Estimates for ideal, clean interfaces

[surrogate r2SCAN+rVV10] hexagonal NiSb (10-10) with a face-centered cubic Rh (111) overlayer: interface separation energy = 2.59 J m⁻²
[surrogate r2SCAN+rVV10] tetragonal WSi2 (101) with a tetragonal MoSi2 (101) overlayer: interface separation energy = 5.43 J m⁻²
[surrogate r2SCAN+rVV10] interface between CuAu (101) and LaAlO3 (11−20) (rhombohedral perovskite type) (remark: this method failed a lab check: a work of adhesion's change between two substrates): work of interfacial separation per unit area = 1.16 J m⁻²
[surrogate r2SCAN+rVV10] CrVO4-type InVO4 (010) with a monoclinic Y2SiO5 (20-1) overlayer: interface separation energy = 1.18 J m⁻²
[surrogate r2SCAN+rVV10] fcc Cu (100) with a tetragonal PdHg (110) overlayer: interface separation energy = 2.52 J m⁻²
[surrogate r2SCAN+rVV10] cubic TiIr3 (110) with a cubic ScB12 (110) overlayer: interface separation energy = 4.92 J m⁻²
[surrogate r2SCAN+rVV10] body-centered cubic Na (100) with an α-Ti3SiC2 (10-12) overlayer: interface separation energy = 1.15 J m⁻²
[surrogate r2SCAN+rVV10] Pnma SrCaSi(100) on R-3c CaCO3(0001): interface separation energy = 0.79 J m⁻²
[surrogate r2SCAN+rVV10] Pm-3m PrCd(110) on Pnma NiGe(001): interface separation energy = 2.42 J m⁻²
[surrogate r2SCAN+rVV10] cubic ZrMo2 (100) with a hexagonal Hf3Al3C5 (0001) overlayer: interface separation energy = 3.24 J m⁻²
[surrogate r2SCAN+rVV10] F-43m CdS(100) on Fm-3m LiF(100): interface separation energy = 0.36 J m⁻²
[surrogate r2SCAN+rVV10] interface between La (001) and InTaO4 (−111) (wolframite type) (remark: this method failed a lab check: a work of adhesion's change between two substrates): work of interfacial separation per unit area = 2.88 J m⁻²